formula; method; remark; ideal work of separation (W_sep) [J m⁻²]
I4/mmm Mn2Au(103) on R-3m GeSb2Te4(0001); ML-r2SCAN+rVV10; this method failed a lab check; 1.01
Fd-3m NdMg2(111) on P6/mmm LaCu2(0001); ML-r2SCAN+rVV10; this method failed a lab check; 2.55
hexagonal NbN(10-10)/D022 NbGa3(101) interface; ML-r2SCAN+rVV10; this method failed a lab check; 2.21
Fm-3m NaCl(110) on F-43m HoNiSb(110); ML-r2SCAN+rVV10; this method failed a lab check; 0.86
hexagonal Cd(10-10)/orthorhombic Ag2SO4(001) interface; ML-r2SCAN+rVV10; this method failed a lab check; 0.98
rhombohedral YOF(0001)/GaSe(0001) [P63/mmc] interface; ML-r2SCAN+rVV10; this method failed a lab check; 0.26
ferroelectric orthorhombic ZrO2(110)/bcc W(110) interface; ML-r2SCAN+rVV10; this method failed a lab check; 2.37
body-centered tetragonal In(001)/tetragonal CuGaSe2(103) interface; ML-r2SCAN+rVV10; this method failed a lab check; 0.80
rhombohedral InSe(0001)/orthorhombic AlGaN2(010) [wurtzite (10-10)] interface; ML-r2SCAN+rVV10; this method failed a lab check; 0.39
cubic AlP(110)/bcc W(111) interface; ML-r2SCAN+rVV10; this method failed a lab check; 3.00
R-3m PtCoO2(0001) on P-3m1 HfSe2(0001); ML-r2SCAN+rVV10; this method failed a lab check; 2.05
hexagonal AuSn(10-10)/cubic RuSi(110) interface; ML-r2SCAN+rVV10; this method failed a lab check; 2.10
tetragonal Ta2B(101)/trigonal Ge2As2Te5(0001) interface; ML-r2SCAN+rVV10; this method failed a lab check; 2.46
P-AuBr(001)/hexagonal LaZn5(10-10) interface; ML-r2SCAN+rVV10; this method failed a lab check; 1.44
hexagonal MoS2(0001)/tetragonal Ba3In2O6(001) interface; ML-r2SCAN+rVV10; this method failed a lab check; 0.41
ferroelectric orthorhombic HfO2(100)/rhombohedral InF3(10-14) interface, coincidence cell 2; ML-r2SCAN+rVV10; this method failed a lab check; 2.23